Estimates for ideal, clean interfaces

Q: What does surrogate r2SCAN+rVV10 give for hexagonal WS2 (0001) with an orthorhombic Nb3B4 (001) overlayer (remark: this method failed a lab check: work of separation)?
A: The work of separation is 1.41 J m⁻².

Task: estimate the surrogate r2SCAN+rVV10 result for Na(110) on V2C(111) (ζ-Fe2N structure) (remark: this method has passed no lab check, and failed one on pairs that react).
Answer: work of separation 1.23 J m⁻²

Task: estimate the surrogate r2SCAN+rVV10 result for cubic antiperovskite K3OI (100) with a tetragonal SnO (001) overlayer.
Answer: work of separation 0.44 J m⁻²

Q: What does surrogate r2SCAN+rVV10 give for Pm-3m YPd3(111) on P4/mmm PdHg(110)?
A: The work of separation is 2.56 J m⁻².

Q: What does surrogate r2SCAN+rVV10 give for orthorhombic Cu2SnTe3 (121) with a tetragonal Ta2Si (112) overlayer?
A: The work of separation is 2.62 J m⁻².

Task: estimate the surrogate r2SCAN+rVV10 result for a Ca (111) coating on rutile-type MgF2 (101) (remark: this method failed a lab check: a work of adhesion's change between two substrates).
Answer: work of separation 0.66 J m⁻²

Q: What does surrogate r2SCAN+rVV10 give for Pm-3m ScPt(111) on Pm-3m ThTe(111)?
A: The work of separation is 2.83 J m⁻².

Task: estimate the surrogate r2SCAN+rVV10 result for Fm-3m PaN(100) on P42/nmc Nb4O5(100).
Answer: work of separation 2.97 J m⁻²

Task: estimate the surrogate r2SCAN+rVV10 result for cubic ZrN (100) with an orthorhombic AuSn4 (110) overlayer.
Answer: work of separation 1.33 J m⁻²

Q: What does surrogate r2SCAN+rVV10 give for orthorhombic Ru5Si3 (100) with an orthorhombic Ag3Sn (001) overlayer?
A: The work of separation is 2.75 J m⁻².

Q: What does surrogate r2SCAN+rVV10 give for tetragonal WB (001) with a cubic Sc3InN (111) overlayer?
A: The work of separation is 3.92 J m⁻².

Q: What does surrogate r2SCAN+rVV10 give for hexagonal WC (10-10) with an orthorhombic Pd7Se4 (010) overlayer?
A: The work of separation is 2.53 J m⁻².

Task: estimate the surrogate r2SCAN+rVV10 result for P63/m Nb3Se4(10-10) on I4/mcm Mo5Si3(101).
Answer: work of separation 2.37 J m⁻²

Task: estimate the surrogate r2SCAN+rVV10 result for rhombohedral AgScO2 (0001) with a hexagonal Nb2GaC (0001) overlayer (remark: this method failed a lab check: work of separation).
Answer: work of separation 2.35 J m⁻²

Task: estimate the surrogate r2SCAN+rVV10 result for cubic CoAl2O4 (100) with a cubic SrTiO3 (100) overlayer.
Answer: work of separation 2.35 J m⁻²

Q: What does surrogate r2SCAN+rVV10 give for P-6m2 MoP(10-11) on F-43m ZrCoBi(110) (remark: this method failed a lab check: work of separation)?
A: The work of separation is 2.92 J m⁻².